Na4CaPu3O12 in Im-3m | ML-HSE06 | estimated electronic band gap: 1.93 eV
WSeCl9 in P21/m | ML-HSE06 | estimated electronic band gap: 1.52 eV